Estimated by a model fitted to DFT

Compound & Functional & Remark & Work of separation [J/m²] \\
\hline
Pt$_{2}$Te$_{3}$ (0001)/Ta$_{2}$Se (001) interface & ML-estimated r2SCAN+rVV10 & - & 0.39 \\
CaAgP (10$\bar{1}$0)/GaS (0001) interface & ML-estimated r2SCAN+rVV10 & - & 0.47 \\
PdAs$_{2}$ (110)/Ta$_{2}$N (10$\bar{1}$0) interface & ML-estimated r2SCAN+rVV10 & - & 2.7 \\
Li (110)/Co$_{2}$AlSi$_{2}$ (0001) interface & ML-estimated r2SCAN+rVV10 & - & 2.56 \\
TiGe$_{2}$ (010)/SrMg$_{2}$As$_{2}$ (10$\bar{1}$1) interface & ML-estimated r2SCAN+rVV10 & this method failed a lab check: work of separation & 0.84 \\
Cr (110) bonded to B-ended CuAl2-type Mo$_{2}$B (001) & ML-estimated r2SCAN+rVV10 & this method has passed no lab check, and failed one on pairs that react & 4.91 \\
cubic La (110)/Nb$_{2}$C (100) interface & ML-estimated r2SCAN+rVV10 & - & 3.12 \\
Fd-3m LuIr2(110) on Pm-3n Nb3Te(110) & ML-estimated r2SCAN+rVV10 & - & 6.77 \\
MgB$_{2}$ (10$\bar{1}$0)/ThIr$_{5}$ (11$\bar{2}$1) interface & ML-estimated r2SCAN+rVV10 & - & 5.03 \\
TiAl$_{3}$ (112)/AlPO$_{4}$ (10$\bar{1}$0) interface & ML-estimated r2SCAN+rVV10 & this method failed a lab check: work of separation & 0.71 \\
Mo$_{2}$B (101)/ZrRh$_{3}$ (100) interface & ML-estimated r2SCAN+rVV10 & - & 5.44 \\
Pt (110)/YRh$_{2}$ (100) interface & ML-estimated r2SCAN+rVV10 & - & 5.01 \\
Hf$_{5}$Ge$_{3}$ (10$\bar{1}$0)/BaAu$_{2}$P$_{4}$ (001) interface & ML-estimated r2SCAN+rVV10 & this method failed a lab check: work of separation & 3.45 \\
P63/mmc AlTi4N3(0001) on R-3m NaLuS2(0001) & ML-estimated r2SCAN+rVV10 & this method failed a lab check: work of separation & 0.74 \\
CaI$_{2}$ (0001)/BaCu$_{2}$S$_{2}$ (001) interface & ML-estimated r2SCAN+rVV10 & - & 0.27 \\
P-3m1 Mg3Sb2(10-11) on C2/m BiSe2(10-1) & ML-estimated r2SCAN+rVV10 & - & 0.77 \\